Hf₂Sc₆In₃TeN₁₁ (C2/m, #12), substitutional I impurity at the Te site (ITe)
functional: ML-r2SCAN with HSE06 band edges
remark: further charges may be stable
E(+/0) - E_VBM: 1.41 eV

Ba₂InVO₆ (Fm3̄m, #225), native Ba interstitial (Baᵢ)
functional: ML-HSE06
remark: further charges may be stable
E(+/0) - E_VBM: 2.84 eV